* Sb<sub>3</sub>O<sub>2</sub>S<sub>3</sub> (No. 139), O vacancy diffusion, ion charge: -2, path: the easiest: ML-HSE06 on a learned potential's paths migration energy barrier 0.38 eV
* PbSnTe<sub>2</sub> (No. 123), Te vacancy diffusion, ion charge: -2, path: the easiest: ML-r2SCAN+rVV10 on a learned potential's paths migration energy barrier 1.06 eV